ScWN2 (P63/mmc), (10-10) surface; ML-r2SCAN meta-GGA; adsorption energy of F by r2SCAN: -2.4 eV